Task: estimate the ML-r2SCAN+rVV10 result for V<sub>S</sub><sup>×</sup> in Na<sub>2</sub>ScPuS<sub>4</sub> [P2/m] (S-rich conditions).
Answer: defect formation energy 4.51 eV

Task: estimate the ML-r2SCAN+rVV10 with HSE06 band edges result for As<sub>S</sub> in niobium trisulphide [P2<sub>1</sub>/c] (remark: further charges may be stable).
Answer: transition level above valence band (0/-1) 0.93 eV